Machine-learning estimates for possibly hypothetical materials.

Zr7TaO16 in P1 was studied in ML-HSE, where its predicted bandgap equals 1.34 eV.

A substitutional As impurity at the Se site in orthorhombic ordered BaSe0.8S0.2 in #71 (growth conditions most conducive to defect formation) was studied in ML-r2SCAN+rVV10 with HSE06 band edges (remark: further charges may be stable), where its formation energy (EF = Eg/2) equals 0.83 eV.

amorphous C80B20 at 3.254 g/cm³ was studied in ML-r2SCAN+rVV10 (remark: a learned potential made the glass), where its E_form equals 0.57 eV per atom.

Within ML-r²SCAN, an amorphous SiO2/HfO2 stack with an oxide layer whose cations are 50% lanthanum and 50% zirconium (remark: a learned potential made the glass; this method failed a lab check; the HfO2 is largely crystalline) is found to have a Vt shift of -0.400 V.

Within ML-r2SCAN+rVV10, the neutral S vacancy in monoclinic Cu2MgSiTe3S in #8 (S-rich regime) is found to have a defect formation enthalpy ΔHf of 3.15 eV.

Within ML-r2SCAN+rVV10, monoclinic xenon tetrafluoride (11-1) grown on 4H silicon carbide (10-10) (remark: this method failed a lab check) is found to have a W_sep of 4.16 J/m².

Within ML-r²SCAN, trigonal Cr-Ni-Ga compound CrNiGa in #164 is found to have a G-modulus of 65 GPa.

Within ML-r2SCAN+U and HSE06, monoclinic La2SrMnO6 (lanthanum strontium manganese oxide) in #14 is found to have an ε(0) of 23.7.